Estimated by a model fitted to DFT

Compound, Symmetry, Case, Theory, Remark, Result
4H-SiC, -, substitutional Bi on the C sublattice paired with Mg on the Si site, ML-predicted HSE06, shallow levels aren't counted, 0/-1 thermodynamic level (from VBM) 1.57 eV
monoclinic HfO2, P21/c, nearest-neighbor pair of W on the Hf site and a W atom occupying a Hf site, ML-estimated HSE06, shallow levels aren't counted, location of ε(+4/+3) above the valence band edge 2.34 eV
rutile GeO2, -, Mo on Ge's site next to Zn on Ge's site, ML-predicted HSE06, shallow levels aren't counted, location of ε(0/-1) above the valence band edge 3.14 eV
hexagonal BN, -, single Si atom replacing B and the Ga_N substitutional defect side by side, ML-HSE06, shallow levels aren't counted, transition level above valence band (-1/-3) 5.43 eV
m-ZrO2, -, Cl_O-In_Zr pair, ML-HSE06, shallow levels aren't counted, -1/-2 level relative to the VBM 4.99 eV